Estimated by a model fitted to DFT

{"compound": "wurtzite ZnO", "space_group": "P63mc", "system": "arsenic replacing a zinc atom next to indium replacing a zinc atom", "method": "ML-predicted HSE06", "remark": "shallow levels aren't counted", "energy of the +4/+3 transition below the conduction band bottom [eV]": 1.81}
{"compound": "monoclinic HfO2", "space_group": "P21/c", "system": "nearest-neighbor pair of substitutional Ti on the Hf sublattice and a Se_O substitution", "method": "ML-predicted HSE06", "remark": "shallow levels aren't counted", "transition level below conduction band (-1/-2) [eV]": 0.47}
{"compound": "C", "space_group": "Fd-3m", "system": "complex of Be replacing a C atom and a Be atom occupying a C site", "method": "ML-estimated HSE06", "remark": "shallow levels aren't counted", "E_C − ε(-1/-2) [eV]": 2.08}
{"compound": "3C-SiC", "space_group": "F-43m", "system": "B at a site normally held by Si with Ba on the C sublattice as its nearest neighbour", "method": "estimated HSE06", "remark": "shallow levels aren't counted", "distance of the +2/+1 level below the conduction band [eV]": 2.07}
{"compound": "α-quartz SiO2", "system": "missing silicon atom beside substitutional magnesium on the silicon sublattice", "method": "surrogate HSE06", "remark": "shallow levels aren't counted", "-1/-2 level below the conduction band minimum [eV]": 4.08}
{"compound": "wurtzite GaN", "space_group": "P63mc", "system": "Cd_Ga-Ti_Ga pair", "method": "ML-estimated HSE06", "remark": "shallow levels aren't counted", "transition level below conduction band (+1/0) [eV]": 3.14}
{"compound": "θ-Al2O3", "system": "complex of substitutional Sr on the Al site and Hf substituting for Al at nearest-neighbour separation", "method": "surrogate HSE06", "remark": "shallow levels aren't counted", "0/-1 level below the conduction band minimum [eV]": 0.54}
{"compound": "zinc-blende ZnSe", "space_group": "F-43m", "system": "one F atom in place of a host Se atom with Sr at a site normally held by Zn as its nearest neighbour", "method": "ML-predicted HSE06", "remark": "shallow levels aren't counted", "transition level below conduction band (+1/-1) [eV]": 0.24}
{"compound": "anatase TiO2", "system": "Ag atom occupying a Ti site next to N at an O site", "method": "ML-estimated HSE06", "remark": "shallow levels aren't counted", "transition level below conduction band (+2/-4) [eV]": 1.09}
{"compound": "c-BN", "system": "Na in place of one B atom beside Li replacing a B atom", "method": "estimated HSE06", "remark": "shallow levels aren't counted", "E_C − ε(-3/-4) [eV]": 2.15}
{"compound": "hexagonal La2O3", "system": "Cd_La-Sr_La complex", "method": "ML-predicted HSE06", "remark": "shallow levels aren't counted", "charge transition level (+1/0) below the conduction band minimum [eV]": 4.68}
{"compound": "monoclinic ZrO2", "space_group": "P21/c", "system": "C on O's site next to Mo on Zr's site", "method": "surrogate HSE06", "remark": "shallow levels aren't counted", "depth of the -1/-2 level below the CBM [eV]": 0.82}
{"compound": "β-Ga2O3", "system": "substitutional Sb on the Ga site and an extra Cl atom between lattice sites on neighbouring sites", "method": "estimated HSE06", "remark": "shallow levels aren't counted", "transition level below conduction band (0/-1) [eV]": 0.54}
{"compound": "zircon, ZrSiO4", "system": "N on O's site next to interstitial Fe", "method": "ML-HSE06", "remark": "shallow levels aren't counted", "CBM-referenced depth of ε(+4/+3) [eV]": 5.96}
{"compound": "HfZrO4", "space_group": "Pc", "system": "lanthanum substituting for zirconium next to phosphorus at a zirconium site, an ordered alloy", "method": "estimated HSE06", "remark": "shallow levels aren't counted", "energy of the +2/+1 transition below the conduction band bottom [eV]": 5.2}
{"compound": "bixbyite In2O3", "system": "Fe_i interstitial beside a Nb_In substitution", "method": "ML-predicted HSE06", "remark": "shallow levels aren't counted", "energy of the +5/+4 transition below the conduction band bottom [eV]": 2.33}
{"compound": "fluorite CaF2", "system": "interstitial Na atom and one Cl atom in place of a host F atom on neighbouring sites", "method": "ML-estimated HSE06", "remark": "shallow levels aren't counted", "transition level below conduction band (+1/-1) [eV]": 0.47}